amorphous Ti76Ni14Ta10 oxide was studied in ML-r2SCAN+rVV10 (remark: a learned potential made the glass), where its density equals 4.66 g/cm³.
amorphous Mo66Ni34 was studied in ML-r²SCAN (remark: a learned potential made the glass), where its density equals 9.87 g/cm³.
amorphous S70Nb21Bi9 oxide was studied in ML-r2SCAN+rVV10 (remark: a learned potential made the glass), where its density equals 3.72 g/cm³.
amorphous B$_{0.57}$Zr$_{0.26}$Nb$_{0.17}$O$_{1.8}$ was studied in ML-r2SCAN+rVV10 (remark: a learned potential made the glass), where its density equals 3.56 g/cm³.
amorphous Ge$_{0.11}$As$_{0.46}$Sb$_{0.22}$Te$_{0.21}$ was studied in ML-r2SCAN+rVV10 (remark: a learned potential made the glass), where its density equals 5.47 g/cm³.
Within ML-r2SCAN+rVV10, amorphous Si63Zr23Ti14 oxynitride with 55% N (remark: a learned potential made the glass) is found to have a density of 3.67 g/cm³.
Fe–Zr glass (75 at.% Fe and 25 at.% Zr) was studied in ML-r²SCAN (remark: a learned potential made the glass), where its density equals 7.39 g/cm³.
Within ML-r2SCAN+rVV10, amorphous Ge$_{0.17}$Se$_{0.47}$S$_{0.36}$ (remark: a learned potential made the glass) is found to have a density of 3.42 g/cm³.
Within ML-r2SCAN+rVV10, amorphous Bi90Ti10 oxide (remark: a learned potential made the glass) is found to have a density of 8.11 g/cm³.
amorphous B39Al25P24Si12 oxide was studied in ML-r2SCAN+rVV10 (remark: a learned potential made the glass), where its density equals 2.22 g/cm³.
Ni$_{0.88}$Zn$_{0.12}$ glass was studied in ML-r²SCAN (remark: a learned potential made the glass), where its density equals 8.92 g/cm³.
amorphous Si53P25Ti22 oxide was studied in ML-r2SCAN+rVV10 (remark: a learned potential made the glass), where its density equals 2.53 g/cm³.